Surrogate-model predictions

monoclinic zirconium oxide (P2_1/c), complex formed by Mn at an interstitial site and a Si dopant on a Zr site
functional: surrogate HSE06 hybrid DFT
remark: shallow levels aren't counted
transition level ε(0/+) measured down from the CBM: 1.53 eV

monoclinic hafnium dioxide, complex formed by a Te dopant on an O site and a Br dopant on an O site
functional: ML-HSE06 hybrid DFT
remark: shallow levels aren't counted
transition level ε(3+/5+) measured down from the CBM: 4.57 eV

zinc-blende SiGe (F-43m), K on Si's site next to Sn on Ge's site, an ordered alloy
functional: ML-estimated HSE06 hybrid DFT
remark: shallow levels aren't counted
transition level ε(2-/-) measured down from the CBM: 0.15 eV

zinc-blende GaAs (F-43m), Y on Ga's site next to interstitial H
functional: ML-estimated HSE06 hybrid DFT
remark: shallow levels aren't counted
transition level ε(-/+) measured down from the CBM: 0.47 eV

aluminium nitride, complex formed by a P dopant on an Al site and a Hf dopant on an Al site
functional: ML-HSE06 hybrid DFT
remark: shallow levels aren't counted
transition level ε(-/+) measured down from the CBM: 1.2 eV

cubic carbon (Fd-3m), complex formed by substitutional Ti and substitutional Sc
functional: ML-predicted HSE06 hybrid DFT
remark: shallow levels aren't counted
transition level ε(+/2+) measured down from the CBM: 4.95 eV

gallium(III) nitride, complex formed by a native N interstitial and a native Ga interstitial
functional: ML-predicted HSE06 hybrid DFT
remark: shallow levels aren't counted
transition level ε(0/2+) measured down from the CBM: 0.76 eV

alpha-quartz silicon dioxide (P3_221), complex formed by a Li dopant on a Si site and a Hf dopant on a Si site
functional: ML-HSE06 hybrid DFT
remark: shallow levels aren't counted
transition level ε(-/0) measured down from the CBM: 5.68 eV

β-gallia (C2/m), complex formed by Cl at an interstitial site and a Hf dopant on a Ga site
functional: surrogate HSE06 hybrid DFT
remark: shallow levels aren't counted
transition level ε(0/+) measured down from the CBM: 1.2 eV

monoclinic hafnium zirconate (Pc), complex formed by a Na dopant on a Hf site and a Ba dopant on a Zr site, an ordered alloy
functional: ML-estimated HSE06 hybrid DFT
remark: shallow levels aren't counted
transition level ε(0/+) measured down from the CBM: 4.86 eV

cadmium(II) telluride, complex formed by a Sb dopant on a Cd site and a F dopant on a Te site
functional: estimated HSE06 hybrid DFT
remark: shallow levels aren't counted
transition level ε(0/2+) measured down from the CBM: 0.48 eV

argutite (germanium oxide), complex formed by Be at an interstitial site and a Mg dopant on a Ge site
functional: ML-estimated HSE06 hybrid DFT
remark: shallow levels aren't counted
transition level ε(0/+) measured down from the CBM: 3.32 eV